| formula | method | Schottky barrier to the conduction band [eV] |
|---|---|---|
| RuAl (110)/corundum-type Ga2O3 (0001) | ML-r2SCAN+rVV10 with HSE06 band edges | 1.34 |
| Sb(0001) on TeO2(101) (paratellurite structure) | ML-r2SCAN+rVV10 with HSE06 band edges | 1.66 |
| TiAl (101)/Si2N2O (010) | ML-r2SCAN+rVV10 with HSE06 band edges | 3.63 |
| Au (001)/SrO (110) | ML-r2SCAN+rVV10 with HSE06 band edges | 2.43 |
| Nb (110)/KBr (110) | ML-r2SCAN+rVV10 with HSE06 band edges | 1.28 |
| Zr (0001)/MgTiO3 (10−14) | ML-r2SCAN+rVV10 with HSE06 band edges | 0.73 |
| Co (0001)/NaCl (001) | ML-r2SCAN+rVV10 with HSE06 band edges | 2.87 |
| K (110)/YF3 (111) | ML-r2SCAN+rVV10 with HSE06 band edges | 2.27 |
| Co(0001) on ZnF2(100) (rutile structure) | ML-r2SCAN+rVV10 with HSE06 band edges | 1.90 |
| Sn(100) on CaO(110) (rock salt structure) | ML-r2SCAN+rVV10 with HSE06 band edges | 1.79 |
| W(110) on PbO(001) (litharge structure) | ML-r2SCAN+rVV10 with HSE06 band edges | 0.64 |
| V(110) on ScN(001) (rock salt structure) | ML-r2SCAN+rVV10 with HSE06 band edges | -0.48 |
| Cr (110)/YOF (0001) | ML-r2SCAN+rVV10 with HSE06 band edges | 2.37 |
| Sb (0001)/LaScO3 (010) | ML-r2SCAN+rVV10 with HSE06 band edges | 2.94 |
| Ta (110)/LiCl (110) | ML-r2SCAN+rVV10 with HSE06 band edges | 3.00 |
| Pt3Sn(111) on KTaO3(110) (cubic perovskite structure) | ML-r2SCAN+rVV10 with HSE06 band edges | 0.02 |